Learned estimates of DFT results for possibly hypothetical materials (not calculations)

Q: What does ML-DFT (r2SCAN) give for Sc3GaS6 (Fmm2)?
A: The largest thickness coupling k2 is 0.37 %.

Q: What does ML-r2SCAN+rVV10 give for C₄H₈F₂O₆Pb₂S₂ (C2/c)?
A: The transverse sound speed is 1.78 km/s.

Q: What does ML-DFT (r2SCAN) give for Ge₆GaSb₂ (P6̄2m)?
A: The elastic constant (C33) is 69 GPa.

Q: What does ML-r2SCAN+rVV10 shifted to the HSE06 gap give for CaBa₂SbAs (Cmc2₁)?
A: The refractive index at 589 nm (along c) is 3.65.

Task: estimate the ML-DFT (r2SCAN) result for AlAuRu₂Ba (I4̄m2).
Answer: interband ε2 (0.75 eV) 32.0

Task: estimate the ML-r2SCAN+rVV10 with HSE06 band edges result for As replacing S (As_S) in GeS₂ (P4₂/nmc) (under the most favorable growth conditions for the defect) (remark: further charges may be stable).
Answer: formation energy with Fermi level at valence band top (charge -1) 2.65 eV

Q: What does ML-hybrid DFT (HSE06) give for CoYCa₂O₅ (P2₁/c)?
A: The lead of parallel spins over the best other order is -11 meV per magnetic atom.

Task: estimate the ML-DFT (r2SCAN) result for CaRa₂F₆ (Imm2).
Answer: widest phonon gap 11 cm-1